Estimates, from a fitted model

For each compound: ML-estimated band gap energy [electronvolts]; ML-estimated compression modulus [GPa]; ML-estimated volume per atom [Å³]; ML-estimated low-frequency dielectric constant
Si0.75P0.25 1.09, 68, 19.4, 13
Ba2MgNbSbO4 1.44, 80, 17.9, 20
Fe0.1In1.9O3 (R-3c) 3.00, 180, 12.6, 13
Ge0.001Ca0.999S 4.57, 64, 23, 10
CdIn1.6Ga0.4Se4 1.85, 37, 28, 11
Ba4Se8Sb3Cl 1.48, 32, 31, 24
Cd0.7Zn0.3Te 1.70, 44, 32, 10
HfS1.71Te0.29 1.09, 38, 24, 28
Cs2CdMnO4 1.85, 49, 19.0, 10
Tl2Sn3(SbTe5)2 0.34, 26, 33, 80
CaMoS4 2.03, 43, 23, 12
Be0.05Mn0.95F2 9.20, 90, 12.9, 7.6
Ba5(AuO3)3F (Pnma) 2.33, 76, 18.1, 11
K3V3Cr2O12 1.66, 60, 14.2, 8
Zn0.63Mn0.37Ga2O4 3.67, 190, 10.8, 10
Ag3.5Ba6Sn3.5S16 2.18, 45, 26, 14
Zn3Se2S 2.87, 70, 22, 9
Sn0.25Ge0.75S2 3.10, 20, 25, 8
In0.06Al0.94P 2.47, 90, 21, 10
EuSbO4 3.71, 150, 13.0, 14
Sb2Te2.85Se0.15 0.31, 36, 32, 200
CdHgS2 1.60, 56, 25, 12
CsBaAs0.06P0.94Se4 2.65, 17, 33, 9
KNb0.28Ta0.72S3 1.21, 33, 24, 39